Rough figures, taken from calculations and perturbed at random.

When the V_Mg–Na_Mg complex in MgO is treated with approximate PBE0, the transition level above valence band (+1/0) is about 0.3 eV.
[approximate HSE06] The transition level above valence band (-2/-3) for a V_N center in sinoite (Si2N2O) (remark: v_N can rearrange into a lower defect; at or just beyond a band edge in HSE06) is 6.93 eV.
Using approximate r2SCAN, we find that the transition level above valence band (+1/0) for a V_N center in sinoite (Si2N2O) (remark: v_N(0) can rearrange into a lower defect; v_N can rearrange into a lower defect) is 2.64 eV.
The approximate HSE06 value of the transition level above valence band (+3/+2) for C on Al's site next to Mg on Al's site in α-Al2O3 (R-3c) is about 0.41 eV.
Approximate PBE0 puts the transition level above valence band (+2/+1) for the H_i–W_Hf complex in HfZrO4 (No. 7, chemically ordered alloy) at about 3.7 eV.
The approximate PBE0 functional places the transition level above valence band (+2/0) for Sn on Ga's site next to interstitial H in InGaZnO4 (P2/m, an ordered alloy) at about 3.84 eV.
The transition level above valence band (+1/-1) obtained with approximate r2SCAN for a P_Si center in ZrSiO4 (No. 141) is about 4.9 eV.
With approximate HSE06, the transition level above valence band (+1/0) for the V_Zn–F_O complex in ZnO is about -0.46 eV.
Going by approximate r2SCAN, the transition level above valence band (-1/-3) for the V_Zr–F_O complex in HfZrO4 (No. 7, chemically ordered alloy) (remark: F_O–v_Zr can rearrange into a lower defect) should be about 0.2 eV.
For the transition level above valence band (-1/-3) for the N_Ge–B_Ge complex in Ge, the approximate r2SCAN value is about 0.23 eV.
The short answer is that the approximate r2SCAN transition level above valence band (+1/0) for the O_i–B_Si complex in 4H-SiC (remark: B_Si–O_i(+1) can rearrange into a lower defect; B_Si–O_i can rearrange into a lower defect) is 0.29 eV.
According to approximate r2SCAN, the transition level above valence band (+1/0) for the H_i–Au_Si complex in Si equals 0.0 eV.
For the transition level above valence band (+1/-1) of the H_i–Mg_Hf complex in monoclinic HfO2 (No. 14) (remark: the host may rearrange around Mg_Hf–H_i(+1)), approximate HSE06 yields about 1.02 eV.
For the H_i–Sr_Hf complex in ferroelectric orthorhombic HfO2, the transition level above valence band (-1/-3) at the approximate HSE06 level of theory is 3.93 eV.
In the approximate HSE06 description of a V_O center in α-quartz SiO2 (No. 154), the transition level above valence band (0/-1) is about 8.0 eV.
The approximate r2SCAN prediction for the transition level above valence band (-3/-4) of the V_Ga–Ca_Ga complex in β-Ga2O3 (remark: Ca_Ga–v_Ga(-3) may not be converged; Ca_Ga–v_Ga(-4) may not be converged; Ca_Ga–v_Ga can rearrange into a lower defect) is 1.75 eV.
The approximate r2SCAN prediction for the transition level above valence band (+1/0) of Hf on Si's site next to a vacancy of Si in α-quartz SiO2 (P3221) (remark: a lower state of Hf_Si–v_Si(+1) may be missing; Hf_Si–v_Si can rearrange into a lower defect) is about 0.4 eV.
